Estimated by a model fitted to DFT

{"compound": "R-3m LiPb(11-20) on P-421c Pd4S(100)", "method": "estimated r2SCAN+rVV10", "work per unit area to separate the interface into two free surfaces [J/m^2]": 2.41}
{"compound": "Fm-3m CeO2 (111) on top of C2/m Zn2V2O7 (110)", "method": "estimated r2SCAN+rVV10", "work per unit area to separate the interface into two free surfaces [J/m^2]": 1.22}